Neural-network predictions (not calculations)

Calculations on monoclinic Y$_8$Nb$_2$C$_3$Se$_9$O [C2/m, monoclinic] with ML-r2SCAN meta-GGA yield a hydrostatic bulk modulus of 81 GPa.